Surrogate-model predictions

fluorite CaF2, substitutional yttrium on the calcium sublattice beside a P_Ca substitution by ML-estimated HSE06 => fixed-charge binding energy for P_Ca(-3) + Y_Ca(+1) → P_Ca–Y_Ca(-2) 1.52 eV
HfSiO4 [I41/amd], +5 state of the interstitial As atom, zircon-type by surrogate r2SCAN => activation energy for migration 1.48 eV
m-HfO2, Hf on O's site next to interstitial O by ML-HSE06 => stabilization energy of the pair in Hf_O(-1) + O_i(-2) → Hf_O–O_i(-3) 0.8 eV
wurtzite ZnO [P63mc], N_i defect next to an interstitial F atom by ML-HSE06 (remark: shallow levels aren't counted) => ε(0/-1) − E_V 1.98 eV
4H-SiC, defect pair of vanadium substituting for Si and interstitial vanadium by ML-predicted HSE06 (remark: shallow levels aren't counted) => (2+/3+) defect level above the top of the valence band 0.1 eV
diamond cubic Si [Fd-3m], Pd on Si's site next to vanadium (V, which isn't a vacancy) on Si's site by ML-estimated HSE06 => binding energy of the complex (energy released on pairing) for (Pd_Si-vanadium_Si) (q = -1) formed from Pd_Si (q = -1) + vanadium_Si (q = 0) 1.14 eV
m-ZrO2, Cd substituting for Zr adjacent to a single Mn interstitial by ML-estimated HSE06 => binding energy (attraction positive) for Cd_Zr(-2) + Mn_i(+1) → Cd_Zr–Mn_i(-1) 1.04 eV
theta-Al2O3, nearest-neighbor pair of a Li atom at an interstitial site and a V_O vacancy by ML-HSE06 => fixed-charge binding energy for v_O(0) + Li_i(-1) → v_O–Li_i(-1) 1.33 eV
hexagonal La2O3 [P-3m1], Na interstitial with one Sc atom in place of a host La atom as its nearest neighbour by surrogate HSE06 => association energy for Sc_La(-1) + Na_i(+1) → Sc_La–Na_i(0) 0.5 eV
sphalerite ZnSe, La_Zn substitutional defect paired with the P_Se substitutional defect at nearest-neighbour distance by ML-estimated HSE06 => binding energy, neutral complex from neutral partners 2.82 eV
C [Fd-3m], Ru migration by the vacancy mechanism, diamond-cubic, on C's site, paired with a vacancy of C, charge -2 by ML-HSE06 => migration enthalpy 7.92 eV
zinc-blende CdTe [F-43m], nearest-neighbor pair of Ti on the Cd site and an In_Cd substitution by estimated HSE06 (remark: shallow levels aren't counted) => ε(+2/+1) referenced to the valence band edge 0.55 eV
zinc-blende ZnS, +1 state of Zr on interstitial sites by ML-r2SCAN => energy barrier for diffusion (excluding formation) 1.4 eV
bulk 2H-MoS2, nearest-neighbor pair of substitutional tantalum on the molybdenum sublattice and tin replacing a molybdenum atom by ML-HSE06 => binding energy of the pair in charge state -2 -0.44 eV
crystalline InGaZnO4, with Ga and Zn ordered in rows, single Cd atom replacing Ga directly beside Cd occupying one Ga site by estimated HSE06 => neutral-state association energy 0.25 eV
zinc-blende SiGe, H_i-Si_i complex, an ordered alloy by ML-predicted HSE06 => energy lowering upon pairing, H_i(-1) + Si_i(+1) → H_i–Si_i(0) 1.67 eV
zinc-blende GaSb, Cl on Sb's site next to interstitial Li by ML-predicted HSE06 => binding energy evaluated at mid-gap 0.26 eV
zinc-blende ZnTe, B in place of one Zn atom next to a vacancy on the Te site by estimated HSE06 => binding energy with the Fermi level at the conduction band's bottom 0.42 eV
wurtzite AlN, nitrogen interstitial beside an indium atom occupying an aluminum site by surrogate HSE06 => binding energy of the neutral pair -0.12 eV
β-Ga2O3, substitutional Ba on the Ga sublattice next to substitutional Hf on the Ga sublattice by ML-estimated HSE06 => reaction energy gain for Ba_Ga(0) + Hf_Ga(+1) → Ba_Ga–Hf_Ga(+1) 0.25 eV
LaAlO3 [R-3c], Fe_i, q = 0, rhombohedral by ML-predicted r2SCAN => migration barrier 0.95 eV
cuprite Cu2O, Sn at a site normally held by Cu directly beside As on the O sublattice by surrogate HSE06 => binding energy when E_F lies at mid-gap 0.99 eV
zincblende InP, Cd-on-In substitution paired with the vanadium interstitial by surrogate HSE06 (remark: shallow levels aren't counted) => (+1/0) CTL above the VBM 1.03 eV
Hf0.5Zr0.5O2 in hafnia's polar orthorhombic form, with Hf and Zr in alternate (001) planes, single Sb atom replacing Zr as a nearest neighbour of La occupying one Zr site by estimated HSE06 => association energy for La_Zr(-1) + Sb_Zr(+1) → La_Zr–Sb_Zr(0) 0.3 eV